ML estimates for real and hypothetical materials (not first-principles results).

crystal  space group  method  conduction-band effective mass [m0]
Cs2CaZnBr6  P-3m1  ML-r2SCAN+rVV10  0.5
Tl6CdI2Br6  Fm-3m  ML-r2SCAN+rVV10  0.4
BaSr2ScO4F  I4/mcm  ML-DFT (r2SCAN)  1.5
Ba2HOI  C2/m  ML-r2SCAN+rVV10  0.9
LiSrVF6  P4cc  ML-DFT (r2SCAN)  39
C19H14FN  P-1  ML-r2SCAN+rVV10  6
Rb3Sc2Cl9  R-3c  ML-r2SCAN+rVV10  8
CsDyTaBiS8  C2/m  ML-r2SCAN+rVV10  1.3
Cu2ZnSnTeSe3  Cm  ML-HSE06 + spin-orbit coupling  0.11
BaUCd2SnCl12  C2/m  ML-r2SCAN+U+rVV10  22
Cs12Na7TlIn4Br24  C2/m  ML-r2SCAN+rVV10  1.4
Zr3O3N2  Cm  ML-DFT (r2SCAN)  1.2
Lu3AuBr6Cl  Cm  ML-r2SCAN+U+rVV10  1.5
Na4CdPd2S6  C2  ML-DFT (r2SCAN)  1.1
BaSr2MgSi2O8  P-3m1  ML-DFT (r2SCAN)  0.4
Ca6Ni5O15  P2_1  ML-r2SCAN+U  10
Ni3VO5  R-3m  ML-r2SCAN+U+rVV10  5
Ba24Zr5ReO36  P-3  ML-DFT (r2SCAN)  2.3
Sn6GeO8  P6_3mc  ML-HSE06 with spin-orbit coupling where it matters, over all directions  0.6
Cd2HfO4  C2/m  ML-DFT (r2SCAN)  0.3
TaCN3  R-3c  ML-r2SCAN, without spin-orbit coupling, over all directions  0.5
BaPr2ZnO5  I4/mcm  ML-DFT (r2SCAN)  0.8
K6Na4SnGeP6  R-3  ML-r2SCAN+rVV10  0.4
Rb4Na4Ag4Br3Cl9  P2_1/m  ML-r2SCAN+rVV10  0.5
Ca4ZrO6  R-3c  ML-DFT (r2SCAN)  1.7
Na4Hf2MgZnSe8  P2/m  ML-DFT (r2SCAN)  0.6
SrSm2BeO5  P2_1/c  ML-DFT (r2SCAN)  1.3
TlCu(WO4)(OH)  P2_1/m  ML-r2SCAN+rVV10  10
NaLiCdIn5BSe11  C2/m  ML-r2SCAN+rVV10  0.20
Bi4Pb4SeSO10  C2  ML-r2SCAN+rVV10  0.5
Rb3Na2AgAu3F18  Cm  ML-DFT (r2SCAN)  16
Ca6SbAsN2  P2_1  ML-DFT (r2SCAN)  0.5